crystal, symmetry, system, method, remark, result
MnSnO4, P2/c, -, ML-r2SCAN+U, -, effective mass of electrons 1.56 m_0
Pm-3m TiIr3(100) on Pmn21 Cu2MgSiSe4(010), -, -, ML-r2SCAN+rVV10 with HSE06 band edges, this method failed a lab check, Schottky barrier to the conduction band 1.17 eV
SrBi2Ga2O7, C2, at 300 K, ML-r2SCAN meta-GGA, -, lattice thermal conductivity κ_pure of isotopically pure material 1.50 W m⁻¹ K⁻¹
Bi2MnCrO6, P1, -, ML-r2SCAN+U, -, shear modulus G 57 GPa
Mg3HgTe4, I-42m, -, ML-r2SCAN meta-GGA, -, "Tr(κL)/3 of the isotopically pure material at 300 K (BTE, r2SCAN functional) 2.23 W m⁻¹ K⁻¹"
Pt3Zn2Ga (311) surface, Pmmm, -, ML-r2SCAN+rVV10, -, work function Φ 4.99 eV
SbSnTe, P-3m1, -, ML-r2SCAN+rVV10, -, formation enthalpy -0.12 eV per atom
KRbBa3ZrGa2O9, P-1, -, ML-r2SCAN+rVV10, -, shear modulus G 35.7 GPa